Pm-3n W(100) on Fm-3m Pt(100) by ML-r²SCAN+rVV10 -> contact potential -0.81 eV
Ca4As2O (001) on top of Pb2ZrTiO6 (110) [perovskite (100)] by ML-r²SCAN+rVV10 with HSE06 band edges -> conduction offset (film less substrate) 0.92 eV
FeGa3 (111)/Bi2S3 (100) by ML-r²SCAN+rVV10 -> interface dipole -0.01 eV
tetragonal Mn3VS6 (manganese vanadium sulfide) in I4mm by ML-r2SCAN -> spin polarisation at Fermi level 98 %
cubic WPbMgSO6 in F-43m by ML-r2SCAN -> hole Frohlich coupling 4.5
orthorhombic BaFe2GeSe6 in P21212 by ML-r²SCAN+rVV10 -> Debye temperature of the mean phonon frequency 283 K
monoclinic Na2(OH)Br in P21/m by ML-r²SCAN+rVV10 -> density 2.78 g/cm³
hexagonal S5Mn3O12F in P63/m by ML-r²SCAN+U -> longitudinal sound speed 4.59 km/s